Estimated by a model fitted to DFT

With estimated r2SCAN+rVV10, we obtain for I4/mcm W2B(101) on P3121 GeO2(10-10) (remark: this method failed a lab check: work of separation) an ideal work of separation of 3.4 J/m2.

With estimated r2SCAN+rVV10, we obtain for Im-3m Li(110) on Fd-3m SrPd2(110) an ideal work of separation of 2 J/m2.

Calculations on Nb4N5(001) [I4/m]/ZrGe(010) [Pnma] with estimated r2SCAN+rVV10 yield an ideal work of separation of 2.3 J/m2.

With estimated r2SCAN+rVV10, we obtain for Pd(111) on YOF(0001) (rhombohedral oxyfluoride structure) (remark: this method failed a lab check: a work of adhesion's change between two substrates) an ideal work of separation of 0.6 J/m2.

With estimated r2SCAN+rVV10, we obtain for Ti9Se2(010) [Pbam]/Hf(10-10) [P6_3/mmc] an ideal work of separation of 3 J/m2.

With estimated r2SCAN+rVV10, we obtain for Tm(10-11) [P6_3/mmc]/Pt6Si5(001) [P2_1/m] an ideal work of separation of 4.3 J/m2.

Calculations on Y(0001) on Hf-ended SrHfO3(010) (orthorhombic perovskite structure) with estimated r2SCAN+rVV10 (remark: this method failed a lab check: a work of adhesion's change between two substrates) yield an ideal work of separation of 2 J/m2.

With estimated r2SCAN+rVV10, we obtain for Y3Ge5(011) [Fdd2]/ZnSnP2(100) [I-42d] (remark: this method failed a lab check: work of separation) an ideal work of separation of 1.2 J/m2.

Calculations on C2/m CoGe(100) on Cmcm Al2TiO5(010) with estimated r2SCAN+rVV10 (remark: this method failed a lab check: work of separation) yield an ideal work of separation of 1 J/m2.

Calculations on TaGe2(0001) [P6_222]/TiB2(10-11) [P6/mmm] with estimated r2SCAN+rVV10 yield an ideal work of separation of 3.4 J/m2.

Calculations on SrTl(111) [Pm-3m]/LaInO3(110) [Pnma] with estimated r2SCAN+rVV10 (remark: this method failed a lab check: work of separation) yield an ideal work of separation of 1.8 J/m2.

With estimated r2SCAN+rVV10, we obtain for TiGa3(112) [I4/mmm]/Nb(110) [Im-3m] an ideal work of separation of 3.7 J/m2.

With estimated r2SCAN+rVV10, we obtain for Pt3Ge(101) [I4/mcm]/Ta2N(10-10) [P-31m] an ideal work of separation of 4 J/m2.

Calculations on the Al(001)/V-terminated V2AlC(0001) (211 MAX type) interface with estimated r2SCAN+rVV10 (remark: this method has passed no lab check, and failed one on pairs that react) yield an ideal work of separation of 4.3 J/m2.

With estimated r2SCAN+rVV10, we obtain for Fm-3m SrF2(111) on P-3m1 ThCu2P2(0001) an ideal work of separation of 0.8 J/m2.

With estimated r2SCAN+rVV10, we obtain for Pnma ZrPtGe(101) on Pm-3m BaSnO3(100) (remark: this method failed a lab check: work of separation) an ideal work of separation of 2.4 J/m2.